At the ML-DFT (r2SCAN) level, ScGe3 (space group Pm-3m, No. 221) shows a phonon-limited resistivity at 300 K of 21.1 μΩ cm. At the ML-r2SCAN+rVV10 with HSE06 band edges level, Mg(10-10)/PbI2 monolayer (remark: this method failed a lab check) shows an electron barrier of -0.40 eV. According to ML-HSE06 + spin-orbit coupling, In0.125Ga0.875As0.1875Sb0.8125/AlAs0.25Sb0.75 on InAs(110) (remark: this method failed a lab check) has a hole barrier from the first layer into the second of 0.49 eV. According to ML-r2SCAN+rVV10 with HSE06 band edges, ZrSiSe/GaTe monolayer (remark: this method failed a lab check) has an electron barrier of 1.33 eV. At the ML-hybrid DFT (HSE06) level, Sr2YbRuO6 (space group Fm-3m, No. 225) shows a predicted band gap of 2.67 eV. According to ML-DFT (r2SCAN), a neutral vacancy on the oxygen sublattice (VO) in MgNb3InSb3O12 (space group Immm, No. 71) (oxygen-rich environment) has a formation energy of 4.00 eV. At the ML-DFT (r2SCAN) level, a (01-12) slab of Cs3In2B4N4 (space group P3m1, No. 156) shows an adsorption energy of H by r2SCAN of -0.34 eV. At the ML-DFT (r2SCAN) level, CsGe3As3 (space group Pnma, No. 62) shows a shear modulus of 15.1 GPa.